Estimates, from a fitted model

Columns: ML-estimated bulk modulus [GPa]; ML-estimated coefficient of thermal conductivity [W/(m K)]; ML-estimated atomic volume [Å³]
Si4H7IO = 10.3, 2.35, 16.85
TiTe1.27Se0.5 = 34.7, 3.86, 24.7
Ga0.99In0.01N = 200, 86, 11.53
InGaSeO6 = 139, 6.0, 11.50
CaLiCl3 = 28.8, 1.51, 22.7
Nd3Fe5S12 = 59, 2.31, 20.1
NiSb2S6 = 38.4, 2.72, 20.9
YbIn2Os2 = 130, 9.6, 19.90
Br3InTeTl2 = 15.9, 0.301, 34.2
MnNi2Se3 = 62, 3.43, 17.59
Fe4As3P = 135, 4.15, 13.24
Fe0.88Ni0.12 = 146, 60, 11.92
Ca3LaSbAsCl11 = 27.4, 0.61, 27.3
Li2.5Ga0.5 = 20.1, 32.4, 17.73
Ir0.05Re0.95O3 = 186, 71, 13.33
Mn3Al2(GeO4)3 = 172, 3.92, 10.37
Na2PdBr6 = 16.3, 0.96, 28.6
Cr2SiAg = 132, 10.1, 13.85
Cr0.99Ti0.01F3 = 29.3, 4.37, 11.90
Ti2CoZn0.9Hg0.1O6 = 177, 2.43, 10.51
CsP3 = 12.4, 1.70, 32.2
Sr2K3TbCl6Br4 = 20.5, 0.61, 31.3
FeTi4(AsO4)6 = 91, 3.14, 13.08
KYbO2 = 90, 4.29, 15.27
HfCdF6 = 37.3, 2.90, 17.26
MgSnAs2 = 54, 5.6, 27.1
Mn2Al2O7 = 194, 7.3, 9.61
Nd2Mo2O9 = 105, 2.40, 13.83
V0.99W0.01O2 = 202, 3.32, 10.08
VMoFe = 230, 14.9, 13.37
GaAgGe4 = 65, 14.4, 20.5
ZrSi3RuO10 = 120, 4.79, 12.73